Calculated results with some random noise added

{"formula": "C", "sg": "Fd-3m", "case": "zinc migration by the interstitial mechanism, diamond-cubic, charge +2", "xc": "approximate r2SCAN", "hopping barrier for long-range diffusion (in all three dimensions) [eV]": 0.83}
{"formula": "ZnS", "sg": "F-43m", "case": "O migration by the interstitial mechanism, zinc-blende, charge 0", "xc": "approximate r2SCAN", "migration barrier (in all three dimensions) [eV]": 1.93}
{"formula": "WSe2", "case": "interstitially diffusing Ni in charge state 0, bulk 2H", "xc": "approximate r2SCAN", "migration enthalpy (within the (0 0 1) plane) [eV]": 1.58}
{"formula": "Y2O3", "sg": "Ia-3", "case": "migration of interstitial Pd, bixbyite, charge +2, unpaired electrons: 2", "xc": "approximate HSE06", "remark": "If the spin changes on the way, to 0 unpaired electrons, the barrier in r2SCAN could be as low as 1.27 eV; If the spin changes on the way, to 0 unpaired electrons, the barrier in HSE06 could be as low as 1.28 eV", "rate-limiting migration barrier (in all three dimensions) [eV]": 1.94}
{"formula": "zinc-blende AlAs", "case": "-4 state of the Mg_Al-V_Al pair", "xc": "approximate r2SCAN", "remark": "The guest and the vacancy have formal charges of one sign, so they may repel, and be kept together only by the definition; In r2SCAN a form with the empty site further from the guest, or the host further rearranged, lies up to 0.3 eV below the lowest compact form; The r2SCAN search in 216 sites also met a path whose top is at only about 1.5 eV", "rate-limiting migration barrier (in all three dimensions) [eV]": 1.44}
{"formula": "ZnO", "sg": "P63mc", "case": "Li migration by the interstitial mechanism, wurtzite, charge +1", "xc": "approximate HSE06", "diffusion barrier (along [0 0 1]) [eV]": 0.47}
{"formula": "BAs", "case": "Hf_B bound to a nearest-neighbour B vacancy in the -2 charge state, zinc-blende", "xc": "approximate r2SCAN", "remark": "In r2SCAN the search met a form with two or more host atoms on other elements' sites, 1.5 eV under the path's top; In r2SCAN, at the lowest form, the triplet lies only +0.37 eV from the closed shell before it relaxes, and it has a path only in the smaller cell", "long-range migration barrier (in all three dimensions) [eV]": 3.13}
{"formula": "GeO2", "case": "-1 state of F interstitial, α-quartz", "xc": "approximate r2SCAN", "long-range migration barrier (along [0 0 1]) [eV]": 0.14}